In place of calculations or measurements, all entries below give a machine-learned model's estimate of what the named method would yield. Some random noise has been added.

For a single Pt interstitial at an interface site in the LaCu2 (relaxed from COD 1524225)/Si(001) stack (remark: an idealized interface), the segregation energy per dopant atom at the estimated r2SCAN level of theory is about -3.4 eV.
The estimated r2SCAN prediction for the interface segregation energy (lowest-energy interface site minus semiconductor bulk site) of one Ni atom in an interstitial position at the boundary between Si(001) and a film of PtGe2 (remark: an idealized interface) is about -1.7 eV.
The estimated r2SCAN prediction for the segregation energy (dopant energy at the best interface site minus that inside the semiconductor) of Zn occupying one Ge site sitting between the Ti5Ge3 film and the Ge(001) surface (remark: an idealized interface) is -1.03 eV.
The short answer is that the estimated r2SCAN bulk-to-interface transfer energy (dopant energy at the best interface site minus that in the semiconductor) for an interface between Y2Au and SiGe(001) containing the Sc interstitial (remark: an idealized interface) is -1.6 eV.
Property: interfacial dopant segregation energy; system: one N atom in place of a host Si atom located at the Si(001)/a-Al0.6Ti0.4O1.7 boundary (remark: an idealized interface; a learned potential made the glass); estimated r2SCAN value: about -1.5 eV.
At the estimated r2SCAN level, the best-site segregation energy (interface minus semiconductor interior) for the Sb/Ge(110) heterointerface hosting an interstitial F atom (remark: an idealized interface) is -0.7 eV.
As for Bi at a site normally held by Si at the interface of Hf5Ge3 on Si(110) (remark: an idealized interface), the segregation energy (best interface site versus semiconductor bulk, negative values favour pile-up) with estimated r2SCAN comes out at -1.4 eV.
For Zn occupying one Si site at the buried interface of W5Si3-covered Si(111) (remark: an idealized interface), we find the estimated r2SCAN interface segregation energy (referenced to the dopant inside the semiconductor, negative if the best interface site attracts it) to be -1.64 eV.
The estimated r2SCAN value of the segregation energy per atom (most stable interface position minus a position inside the semiconductor) for As substituting for Si in the interfacial region of Er5Si3/Si(111) (remark: an idealized interface) is about -1.4 eV.
Note on Te at a site normally held by Si at the plane of contact between Rh2Sb and Si(110) (remark: an idealized interface): segregation energy (minimum dopant energy over interface sites minus its energy within the semiconductor) with estimated r2SCAN is about -1.5 eV.
Turning to one N atom in place of a host Si atom at the SiGe(001) face beneath a layer of ZrGe (remark: an idealized interface), the estimated r2SCAN solute segregation energy (energy with the dopant at its preferred interface site less that with it in the semiconductor) amounts to -3.0 eV.
Checked the estimated r2SCAN segregation energy (minimum dopant energy over interface sites minus its energy within the semiconductor) for a substitutional P atom in the interfacial region of ScAg/Si(110) (remark: an idealized interface) and got about -1.2 eV.
Here the segregation energy (energy change on moving the dopant from inside the semiconductor to its most stable interface site) for one Sc atom in an interstitial position at the interface of Sr on Ge(111) (remark: an idealized interface) is given by estimated r2SCAN as -1.7 eV.
We consider an extra Cu atom between lattice sites at the SiGe(110) face beneath a layer of Mo (remark: an idealized interface), for which the estimated r2SCAN segregation energy per dopant atom is -2.1 eV.
For Sn occupying one Si site at the boundary between SiGe(110) and a film of Al (remark: an idealized interface), estimated r2SCAN gives the segregation energy (best interface site versus semiconductor bulk, negative values favour pile-up) as -0.82 eV.
